Calculated results with some random noise added

crystal  symmetry  system  method  remark  result
zinc-blende GaAs  F-43m  Si on Ga's site next to Te on As's site  approximate HSE06 hybrid DFT  -  binding energy (positive if they attract) (Fermi level at the valence band's top) -0.73 eV
HfSiO4  I41/amd  N on O's site next to Ti on Hf's site  approximate HSE06 hybrid DFT  -  binding energy (positive if they attract) (N_O(0) + Ti_Hf(0) → N_O–Ti_Hf(0)) 0.19 eV
cubic yttrium(III) oxide  Ia-3, No. 206  complex formed by a Ge dopant on an Y site and H at an interstitial site (Ge_Y–H_i)  approximate HSE06 hybrid DFT  -  binding energy (positive if they attract) (Ge_Y(+1) + H_i(+1) → Ge_Y–H_i(+2)) 0.1 eV
h-boron nitride  P6_3/mmc, No. 194  complex formed by an Al dopant on a B site and B on the N site (Al_B–B_N)  approximate HSE06 hybrid DFT  B_N(+1) may not be converged  binding energy (positive if they attract) (Al_B(0) + B_N(+1) → Al_B–B_N(+1)) 1.61 eV
zircon-type ZrSiO4  -  complex formed by a F dopant on an O site and H at an interstitial site (F_O–H_i)  approximate HSE06 hybrid DFT  -  binding energy (positive if they attract) (F_O(0) + H_i(-1) → F_O–H_i(-1)) 1.16 eV
4H-SiC  P63mc  P on Si's site next to interstitial H  approximate HSE06 hybrid DFT  -  binding energy (positive if they attract) (P_Si(+1) + H_i(+1) → P_Si–H_i(+2)) -0.35 eV
monoclinic gallia  -  complex formed by a Mg dopant on a Ga site and a Si dopant on a Ga site (Mg_Ga–Si_Ga)  approximate HSE06 hybrid DFT  -  binding energy (positive if they attract) (between neutral defects) 3.57 eV
o-hafnium dioxide  Pca2_1, No. 29  complex formed by a C dopant on an O site and an Y dopant on a Hf site (C_O–Y_Hf)  approximate HSE06 hybrid DFT  -  binding energy (positive if they attract) (C_O(-1) + Y_Hf(-1) → C_O–Y_Hf(-2)) 0.09 eV
α-quartz germanium oxide  -  complex formed by a Si dopant on a Ge site and an Y dopant on a Ge site (Si_Ge–Y_Ge)  approximate HSE06 hybrid DFT  Si_Ge–Y_Ge can rearrange into a lower defect; Y_Ge can rearrange into a lower defect  binding energy (positive if they attract) (Si_Ge(0) + Y_Ge(-1) → Si_Ge–Y_Ge(-1)) -0.22 eV
θ-aluminium oxide  -  complex formed by a Si dopant on an Al site and an Al vacancy defect (Si_Al–Vac_Al)  approximate HSE06 hybrid DFT  the host may rearrange around Si_Al–v_Al(+1)  binding energy (positive if they attract) (Si_Al(+1) + v_Al(0) → Si_Al–v_Al(+1)) -0.08 eV
monoclinic zirconium oxide  -  complex formed by a Ge dopant on a Zr site and the O self-interstitial (Ge_Zr–O_i)  approximate HSE06 hybrid DFT  -  binding energy (positive if they attract) (Ge_Zr(0) + O_i(0) → Ge_Zr–O_i(0)) 0.7 eV
ordered Hf0.5Zr0.5O2  Pc, No. 7  complex formed by a Mg dopant on a Hf site and an Y dopant on a Zr site (Mg_Hf–Y_Zr), an ordered alloy  approximate HSE06 hybrid DFT  -  binding energy (positive if they attract) (Mg_Hf(-2) + Y_Zr(-1) → Mg_Hf–Y_Zr(-3)) -0.06 eV
InP (indium(III) phosphide)  -  complex formed by P on the In site and P on the In site (P_In–P_In)  approximate HSE06 hybrid DFT  -  binding energy (positive if they attract) (Fermi level at the valence band's top) -1.08 eV
alpha-quartz silicon dioxide  -  complex formed by a C dopant on an O site and a P dopant on a Si site (C_O–P_Si)  approximate HSE06 hybrid DFT  the host may rearrange around C_O–P_Si(+3); C_O–P_Si(+3) may not be converged  binding energy (positive if they attract) (Fermi level at the valence band's top) -1.31 eV
diamond cubic Si  Fd-3m  Sn on Si's site next to interstitial F  approximate HSE06 hybrid DFT  -  binding energy (positive if they attract) (Sn_Si(0) + F_i(-1) → Sn_Si–F_i(-1)) 0.18 eV
C (carbon)  Fd-3m, No. 227  complex formed by a substitutional P dopant and a substitutional Si dopant (P_C–Si_C)  approximate HSE06 hybrid DFT  -  binding energy (positive if they attract) (between neutral defects) -1.87 eV
Ge (germanium)  -  complex formed by a substitutional Bi dopant and a substitutional S dopant (Bi_Ge–S_Ge)  approximate HSE06 hybrid DFT  a level of Bi_Ge–S_Ge(0) may be missing  binding energy (positive if they attract) (between neutral defects) 0.96 eV
rhombohedral lanthanum aluminum oxide  -  complex formed by a Ca dopant on a La site and a La vacancy defect (Ca_La–Vac_La)  approximate HSE06 hybrid DFT  the host may rearrange around Ca_La–v_La(0)  binding energy (positive if they attract) (Ca_La(0) + v_La(0) → Ca_La–v_La(0)) 1.65 eV
InGaZnO4 (indium gallium zinc oxide)  P2/m, No. 10  complex formed by an Al dopant on a Ga site and F at an interstitial site (Al_Ga–F_i), an ordered alloy  approximate HSE06 hybrid DFT  Al_Ga–F_i can rearrange into a lower defect; F_i can rearrange into a lower defect  binding energy (positive if they attract) (Al_Ga(0) + F_i(+2) → Al_Ga–F_i(+2)) 0.08 eV
2H-WS2  P63/mmc  Cl on S's site next to Cl on S's site  approximate HSE06 hybrid DFT  Cl_S–Cl_S(+2) has its parts in two layers  binding energy (positive if they attract) (Cl_S(+1) + Cl_S(+1) → Cl_S–Cl_S(+2)) -0.15 eV
ZnO (zinc(II) oxide)  -  complex formed by a Sn dopant on a Zn site and a Zn vacancy defect (Sn_Zn–Vac_Zn)  approximate HSE06 hybrid DFT  -  binding energy (positive if they attract) (between neutral defects) 5.04 eV
wurtzite AlN  P63mc  Mg on Al's site next to O on N's site  approximate HSE06 hybrid DFT  -  binding energy (positive if they attract) (Mg_Al(-1) + O_N(+1) → Mg_Al–O_N(0)) 1.39 eV
wurtzite GaN  P63mc  Sn on Ga's site next to Zn on Ga's site  approximate HSE06 hybrid DFT  -  binding energy (positive if they attract) (between neutral defects) 3.65 eV
2H-molybdenum(IV) sulfide  -  complex formed by a N dopant on a S site and a Se dopant on a S site (N_S–Se_S)  approximate HSE06 hybrid DFT  -  binding energy (positive if they attract) (between neutral defects) -0.09 eV